Predictions of a model fitted to DFT for known or invented materials:

| crystal | symmetry | system | functional | remark | result |
|---|---|---|---|---|---|
| cesium tetrabromomanganate(II) | No. 139 | (001) surface | ML-r2SCAN | - | *OOH adsorption energy ΔE from r2SCAN 4.41 eV |
| neodymium antimonide (100)/rhombohedral gallium oxide (0001) interface | - | - | ML-r2SCAN+rVV10 with HSE06 band edges | this method failed a lab check; 4f levels left out | n-SBH 0.74 eV |
| (0001) VTiCP surface | No. 164 | - | ML-r2SCAN | - | work function Φ 5.63 eV |
| La$_{2}$MoO$_{12}$Se$_{3}$ | No. 2 | - | ML-r2SCAN+rVV10, averaged at 300 K | - | average hole effective mass 5.9 m_0 |
| monoclinic hafnium oxide (111) with a cadmium telluride (111)A overlayer | - | - | ML-r2SCAN+rVV10 | this method failed a lab check | ideal work of separation 0.50 J m⁻² |
| iridium oxide (110) with a silver(111) overlayer, lattice match 3 | - | - | ML-r2SCAN+rVV10 | this method failed a lab check | ideal work of separation 1.79 J m⁻² |
| BiSbTe$_{3}$ | No. 62 | - | ML-r2SCAN+rVV10 | - | valence-band hole effective mass 0.61 m_0 |
| (10-2) Os$_{3}$RuP$_{8}$ surface | No. 10 | - | ML-r2SCAN | - | ionization potential (IP) 5.18 eV |
| a-Si$_{0.63}$Sc$_{0.24}$Mg$_{0.13}$O$_{x}$ | - | - | an ML model of a learned potential | - | mass density ρ$_{m}$ 2.62 g/cm^3 |
| Pd$_{3}$Sn(111)/praseodymium oxytelluride (101) interface | - | - | ML-r2SCAN+rVV10 with HSE06 band edges | this method failed a lab check; 4f levels left out | n-SBH 1.86 eV |
| Sc5Pt2In3PbNb2Bi2 | Imm2 | - | ML-HSE06 | - | estimated band gap 0.52 eV |
| bilayer phosphorus | - | - | ML-r2SCAN+rVV10 | this method failed a lab check | W$_{sep}$ 0.374 J m⁻² |